Task: estimate the ML-r2SCAN result for a stack with a mixed oxide of sodium (75%) and lanthanum (25%) between amorphous SiO₂ and amorphous HfO₂ (remark: a learned potential made the glass; this method failed a lab check; the HfO2 is largely crystalline).
Answer: threshold voltage shift ΔVth -1.415 V

Task: estimate the ML-r2SCAN result for a stack with a mixed oxide of nitrogen (75%) and europium (25%) between amorphous SiO₂ and amorphous HfO₂ (remark: a learned potential made the glass; this method failed a lab check; the HfO2 is largely crystalline).
Answer: threshold voltage shift ΔVth -0.750 V

Q: What does ML-r2SCAN give for amorphous SiO2/HfO2 with an oxide layer of 50% Ge and 50% Zr, at 10.9×10¹⁴ cations/cm² (remark: a learned potential made the glass; this method failed a lab check; the HfO2 is largely crystalline)?
A: The threshold voltage shift ΔVth is -0.083 V.

Task: estimate the ML-r2SCAN result for the a-SiO₂/a-HfO₂ interface with Ge–Li oxide interlayer (cation ratio 50:50, total cation dose 3.6×10¹⁴ cm⁻²) (remark: a learned potential made the glass; this method failed a lab check; the HfO2 is largely crystalline).
Answer: threshold voltage shift ΔVth -0.546 V

Q: What does ML-r2SCAN give for a stack with a mixed oxide of gadolinium (75%) and magnesium (25%) between amorphous SiO₂ and amorphous HfO₂ (remark: a learned potential made the glass; this method failed a lab check; the HfO2 is largely crystalline)?
A: The threshold voltage shift ΔVth is -0.439 V.

Task: estimate the ML-r2SCAN result for a stack with a mixed oxide of gadolinium (75%) and radium (25%) between amorphous SiO₂ and amorphous HfO₂ (remark: a learned potential made the glass; this method failed a lab check; the HfO2 is largely crystalline).
Answer: threshold voltage shift ΔVth -0.667 V

Q: What does ML-r2SCAN give for a stack with a mixed oxide of scandium (75%) and barium (25%) between amorphous SiO₂ and amorphous HfO₂ (remark: a learned potential made the glass; this method failed a lab check; the HfO2 is largely crystalline)?
A: The threshold voltage shift ΔVth is -0.560 V.

Task: estimate the ML-r2SCAN result for a stack with a mixed oxide of aluminum (50%) and ytterbium (50%) between amorphous SiO₂ and amorphous HfO₂ (remark: a learned potential made the glass; this method failed a lab check; the HfO2 is largely crystalline).
Answer: threshold voltage shift ΔVth -0.084 V

Task: estimate the ML-r2SCAN result for amorphous SiO2/HfO2 with an oxide layer of 75% Sc and 25% Po (remark: a learned potential made the glass; this method failed a lab check; the HfO2 is largely crystalline).
Answer: threshold voltage shift ΔVth -0.556 V

Q: What does ML-r2SCAN give for a stack with a mixed oxide of holmium (75%) and calcium (25%) between amorphous SiO₂ and amorphous HfO₂ (remark: a learned potential made the glass; this method failed a lab check; the HfO2 is largely crystalline)?
A: The threshold voltage shift ΔVth is -0.503 V.

Q: What does ML-r2SCAN give for a stack with a mixed oxide of barium (50%) and strontium (50%) between amorphous SiO₂ and amorphous HfO₂ (remark: a learned potential made the glass; this method failed a lab check; the HfO2 is largely crystalline)?
A: The threshold voltage shift ΔVth is -1.289 V.

Q: What does ML-r2SCAN give for a stack with a mixed oxide of beryllium (50%) and tantalum (50%) between amorphous SiO₂ and amorphous HfO₂ (remark: a learned potential made the glass; this method failed a lab check; the HfO2 is largely crystalline)?
A: The threshold voltage shift ΔVth is 0.017 V.